Rough figures, taken from calculations and perturbed at random

crystal & space group & case & method & remark & result \\
\hline
monoclinic gallia & - & zinc-beryllium pair (Zn$_\text{Ga}$–Be$_\text{Ga}$) & approximate hybrid DFT (HSE06) & the host may rearrange around Be_Ga–Zn_Ga(+1) & charge-state transition level (+/0) under the CBM 3.62 eV \\
wurtzite ZnO & P63mc & N on O's site next to a vacancy of Zn & approximate hybrid DFT (HSE06) & N_O–v_Zn can rearrange into a lower defect & charge-state transition level (+/2-) referenced to the VBM 1.25 eV \\
monoclinic hafnium dioxide & - & Co$_\text{i}$ migration, doubly positive, unpaired electrons: 1 & approximate DFT (r2SCAN) & If the spin changes on the way, to 3 unpaired electrons, the barrier in r2SCAN could be as low as 3.10 eV; If the spin changes on the way, to 3 unpaired electrons, the barrier in HSE06 could be as low as 2.89 eV & migration barrier height along [1 0 1] 3.47 eV \\
alpha-Al2O3 & R-3c & Ca on Al's site next to La on Al's site & approximate hybrid DFT (HSE06) & - & E$_{b}$ ((Ca$_\text{Al}$-La$_\text{Al}$)[2+] formed from Ca$_\text{Al}$[+] + La$_\text{Al}$[+], positive if bound) 0.41 eV \\
silicon-I & - & hydrogen-carbon pair (H$_\text{i}$–C$_\text{Si}$) & approximate hybrid DFT (HSE06) & - & E$_{b}$ ((C$_\text{Si}$-H$_\text{i}$)[-] formed from C$_\text{Si}$[0] + H$_\text{i}$[-], positive if bound) 1 eV \\
β-silicon nitride & - & vacancy-assisted diffusion of substitutional sulfur on nitrogen sites, doubly positive & approximate hybrid DFT (HSE06) & - & migration barrier in all three dimensions 4.69 eV \\
4H-silicon carbide & - & fluorine replacing carbon & approximate hybrid DFT (HSE06) & - & charge-state transition level (0/-) referenced to the VBM 2.51 eV \\
HZO & Pc, #7 & vacancy-tungsten pair (V$_\text{Hf}$–W$_\text{Hf}$), an ordered alloy & approximate hybrid DFT (HSE06) & W_Hf–v_Hf(-5) may not be converged; some electrons of W_Hf–v_Hf(-7) may be the host's own; W_Hf–v_Hf(-7) may not be converged; W_Hf–v_Hf can rearrange into a lower defect; a level of W_Hf–v_Hf may be missing & charge-state transition level (5-/7-) referenced to the VBM 4.82 eV \\